Estimates, from a fitted model

Columns: ML-estimated lattice parameter [Angstrom]; ML-estimated Debye temperature [K]; ML-estimated thermal conductivity [W/(m K)]
rhombohedral I<sub>12</sub>H<sub>24</sub>Br<sub>2</sub>EuO<sub>6</sub> (R3, No. 146): 10.01 142 0.9
F-43m Li0.92Na0.08InSn: 7.25 220 2.6
trigonal WK<sub>2</sub>O<sub>3</sub> (P-3, No. 147): 7.16 273 3.0
P4/nmm LaNi0.7728Co0.0672Bi2.04: 5.102 187 9
P42/mnm Na0.9Ag0.1LiMg2O3: 6.52 656 3.9
I-4 TiZn2SnAs4: 5.759 272 3.8
tetragonal Sr<sub>2</sub>F<sub>2</sub>Fe<sub>2</sub>OSe<sub>2</sub> (I4/mmm, No. 139): 4.023 273 2.2
tetragonal MnTmAsO (P4/nmm, No. 129): 3.917 277 3.9
hexagonal Sn<sub>3</sub>GaSc<sub>5</sub> (P6<sub>3</sub>/mcm, No. 193): 8.57 331 3.6
tetragonal Ta<sub>2</sub>Mg<sub>3</sub>Ba<sub>2</sub>O<sub>2</sub> (I4/mmm, No. 139): 4.536 259 3.2
tetragonal BGe<sub>4</sub>KN<sub>4</sub> (I4<sub>1</sub>/a, No. 88): 8.03 346 3.9
tetragonal Sr<sub>4</sub>C<sub>2</sub>N<sub>4</sub>F<sub>5</sub> (P-42<sub>1</sub>c, No. 114): 4.997 313 2.1
P63mc Na3Ba3InP4: 9.37 253 1.3
Fd-3m CdRu2O4: 8.74 346 6.5
cubic SnFeRh (F-43m, No. 216): 5.667 266 17
P63/mcm Nd5Sb3H: 8.74 228 4.0
tetragonal Ir<sub>0.83</sub>Co<sub>0.17</sub>O<sub>2</sub> (P4<sub>2</sub>/mnm, No. 136): 4.836 435 57
cubic SnLu<sub>2</sub>S<sub>4</sub> (Fd-3m, No. 227): 10.20 237 1.6
cubic Mn<sub>3</sub>CdN (Pm-3m, No. 221): 3.950 385 6.4
rhombohedral CuFe<sub>0.9</sub>Mn<sub>0.1</sub>O<sub>2</sub> (R-3m, No. 166): 3.369 418 5.5
cubic GaTiZn<sub>2</sub> (Fm-3m, No. 225): 4.280 410 48
rhombohedral SrMnC<sub>2</sub>O<sub>6</sub> (R-3m, No. 166): 5.111 439 2.8
I4/mmm Ge2Mn2Nd: 4.085 337 4.2
tetragonal NO<sub>2</sub>PSr (I4/mcm, No. 140): 6.46 459 2.7